Estimates for ideal, clean interfaces

| Crystal | Theory | Work of separation per unit area [J m⁻²] |
|---|---|---|
| P-3m1 TiSe2(0001) on Pnma ZrGe(010) | ML-r2SCAN+rVV10 | 1.25 |